Estimates, from a fitted model

# ML-estimated enthalpy of formation [eV per atom]; ML-estimated modulus of compression [GPa]; ML-estimated room-temperature thermal conductivity [W/(m K)]
Li₂SiF₆ -3.4, 42.0, 3.92
GdB2 -0.66, 148, 30.3
Ca₂O₄Pt -2.3, 138, 4.23
Ti2Ag3 -0.02, 114, 29.9
Cs₃YBr₆ -2.2, 12.7, 0.52
FeTl₂SnSe₄ -0.42, 25.5, 0.57
La₃Fe₅O₁₂ -2.6, 140, 4.32
K2CuBr4 -1.4, 15.1, 1.01
KNaH2F4 -2.4, 24.6, 1.82
LaF2 -3.9, 80, 13.8
RhClO -0.9, 41.0, 14.3
LiHI₂F₁₂ -1.7, 15.0, 0.72
Li3Se2 [P-421m] -1.3, 34.3, 2.46
Ce2Rh2O7 -2.5, 200, 7.0
Dy₂Rh₂Pb -0.76, 100, 19.6
Y3Sn6N11 [P4bm] -0.59, 164, 8.3